crystal & symmetry & case & functional & remark & result \\
\hline
LaYCu6 & Pn-3m & - & ML-r²SCAN & - & predicted bandgap 0.00 eV \\
YLuSc2Te6 & Cmc2_1 & - & ML-HSE & - & ΔHf -1.49 eV per atom \\
NH4SmPO4F & P2_13 & neutral V(H), hydrogen-rich environment & ML-r²SCAN & - & ΔEf 2.63 eV \\
Ca4CdS5 & Immm & - & ML-r²SCAN & - & high-frequency relative permittivity 5.03 \\
PdSiS3 & Pbam & neutral V(S), sulfur-rich environment & ML-r²SCAN & - & ΔEf 2.45 eV \\
Ba7Sr2La2Au2 & P4mm & - & ML-r²SCAN & - & predicted bandgap 0.00 eV \\
tetragonal Sn(110)/β-W(100) interface, lattice match 2 & - & - & ML-r2SCAN+rVV10 & this method failed a lab check & work of separation 3.25 J m⁻² \\
hexagonal Nb3Te4(11-20)/monoclinic Ta2O5(100) interface & - & - & ML-r2SCAN+rVV10 & this method failed a lab check & work of separation 0.56 J m⁻² \\